Estimates, from a fitted model

For each compound: ML-estimated fundamental gap [electronvolts]; ML-estimated room-temperature thermal conductivity [W m⁻¹ K⁻¹]; ML-estimated incompressibility [gigapascals]; ML-estimated highest zone-center phonon frequency [cm⁻¹]
Cd0.34Hg0.66Te 0.25 1.0 41.4 155
Tl8Bi21As19Sn4S68 1.3 0.54 32.2 366
Cs0.06Tl0.94InS2 2.3 0.8 33.8 297
NbCsS2O7 3.8 1.5 22.1 1149
As2Hg3S8 2.2 0.8 25.9 438
InZn11V6YO29 3.0 2.1 107 910
Fe2.85Mg0.15O4 1.9 7.6 185 652
SnSbTe3 0.40 0.51 34.8 181
MnSi1.85La0.15O5 5.1 2.7 97 1125
PbIrTl2S4 (C2/c, no. 15) 1.0 0.8 36.4 338
Sn0.99Ge0.01Te 0.22 3.2 38.1 43.1
SrFBiSe2 0.77 1.2 49.6 263
Ga3K3I4Br8 3.6 0.48 11.4 270
Bi0.92Sc0.08BrO (P4/nmm, no. 129) 2.7 0.9 41.5 510
SmCu2SnSe4 1.1 0.8 54 223
Cs2TiAg2Te4 1.5 0.47 18.5 261